Surrogate-model predictions

4H-SiC [P63mc], Pt on Si's site next to vanadium (V, which isn't a vacancy) on Si's site | ML-HSE06 hybrid DFT (remark: shallow levels aren't counted) | (+1/0) defect level above the top of the valence band: 0.84 eV
polar orthorhombic HfO2, Lu_Hf-S_O pair | surrogate HSE06 | energy released by the reaction Lu_Hf(-1) + S_O(+2) → Lu_Hf–S_O(+1): 0.57 eV